Estimates, from a fitted model

ML-estimated melting point [kelvin]:
Ge2H2O3 (R-3, rhombohedral) 502
Al1.35B0.65O3 1682
Rb3Li2I7 636
Cs4PbSe3 951
Sr2Fe2SiS7 1353
MnCu2 (Pnma, orthorhombic) 1279
Cd7Sn2 465
Rh4In5Se13 1216
FePtSi 1354
Mg2Zn 826
MgGd2 1159
V2ZnAs4 1330
Rb2GeI6 662
TaSnF7 650
CrAs2 1324
LaTe2Ag 1443